formula & space group & system & functional & remark & result \\
\hline
Be$_{2}$Ca$_{6}$Cd$_{3}$S$_{8}$Se$_{4}$Zn & I-42m, #121 & - & ML-r2SCAN & - & shear modulus 25.1 GPa \\
Be$_{2}$N$_{2}$Sr & I4/mcm, #140 & carbon on the nitrogen site (CN) & ML-r²SCAN with HSE06 band edges & further charges may be stable & (0/-) CTL above the VBM 1.89 eV \\
AlFeS$_{7}$Sc$_{3}$ & P-1, #2 & - & ML-r2SCAN & - & hole mass 7.0 mₑ \\
trigonal CaMg$_{2}$As$_{2}$(0001) with a C49 ZrSi$_{2}$(001) overlayer & - & - & ML-r²SCAN+rVV10 with HSE06 band edges & this method failed a lab check & barrier height Φ$_{Bn}$ 1.25 eV \\
Cl in Ta at 600 K & - & - & ML-r2SCAN & - & grain boundary segregation free energy -1.94 eV \\
S$_{52}$Ge$_{21}$Te$_{14}$Si$_{13}$ glass & - & - & ML-r²SCAN+rVV10 & a learned potential made the glass & ΔE$_{form}$ -0.35 eV atom⁻¹ \\
Te$_{60}$Sb$_{15}$Ge$_{14}$Ga$_{11}$ glass & - & - & ML-HSE06 & a learned potential made the glass & estimated bandgap without tail states 1.33 eV \\
(110) LiO$_{5}$Tl$_{3}$ surface & Pna2$_{1}$, #33 & - & ML-r2SCAN & - & E$_{surf}$ 0.71 J/m^2 \\
Al$_{46}$Se$_{40}$Sb$_{14}$ glass & - & - & ML-r2SCAN & a learned potential made the glass & static dielectric constant 12.5 \\
bcc Ra(110) with an orthorhombic PtSi(011) overlayer & - & - & ML-r²SCAN+rVV10 & this method failed a lab check & interfacial work of separation 1.97 J/m^2 \\
SrCaAgF5 & Cmcm & - & ML-HSE06 & - & estimated E$_{gap}$ 4.32 eV \\
TiTe$_{2}$ contact to single-layer BiOI & - & - & ML-r²SCAN+rVV10 & - & work per unit area to rigidly separate the interface 0.22 J/m^2 \\
amorphous Nb4Se96 & - & - & ML-r²SCAN with HSE06's shift & a learned potential made the glass; this method failed a lab check & estimated E$_{g}$ (Tauc) 1.40 eV \\
largely disordered Al$_{3}$Cu in contact with a-ZrO$_{2}$, with 7 interfacial O atoms per nm² & - & - & ML-r2SCAN & a learned potential made the glass; this method failed a lab check & Φ$_{m}$,eff 3.51 eV \\
O$_{6}$TaTl$_{2}$ & P-3m1, #164 & - & ML-r2SCAN & - & E$_{form}$ -1.49 eV atom⁻¹ \\
In$_{2}$NbP$_{4}$W & Amm2, #38 & - & ML-r2SCAN & - & shear modulus 60 GPa \\
(120) As$_{3}$Ga$_{5}$Se$_{3}$ surface & Pmm2, #25 & - & ML-r²SCAN+rVV10 & - & E$_{surf}$ 0.74 J/m^2 \\
Cu(110) contact to single-layer SnS$_{2}$ & - & - & ML-r²SCAN+rVV10 & - & work per unit area to rigidly separate the interface 4.36 J/m^2 \\
(102) Al$_{7}$FeNi$_{3}$Ta surface & P2$_{1}$, #4 & - & ML-BEEF-vdW, on RPBE's structures & - & adsorption energy ΔE_O calculated with the BEEF-vdW functional -1.85 eV \\
AgPt & Pnma, #62 & - & ML-r2SCAN & - & electrical resistivity at 300 K 6.2 μΩ·cm \\
Ni$_{46}$W$_{41}$Mo$_{7}$Ta$_{6}$ glass & - & - & ML-r2SCAN & a learned potential made the glass; the modulus is about 15% above a fully relaxed glass's & E-modulus 185 GPa \\
solid solution of iridium in aluminum at a temperature of 400 K & - & - & ML-r2SCAN & - & grain boundary segregation free energy -0.63 eV \\
β-Al1.5In0.25Ga0.25O3/β-Al1.25Ga0.75O3 on β-Ga2O3(−201) & - & - & an ML model of a dielectric-dependent hybrid + spin-orbit coupling & this method failed a lab check & E$_{v}$(β-Al$_{1.5}$In$_{0.25}$Ga$_{0.25}$O$_{3}$) - E$_{v}$(β-Al$_{1.25}$Ga$_{0.75}$O$_{3}$) 0.10 eV \\
LuBi3O6 & R3 & - & ML-r2SCAN & without LO-TO splitting & maximum zone-center phonon frequency (no LO-TO splitting) 586 1/cm \\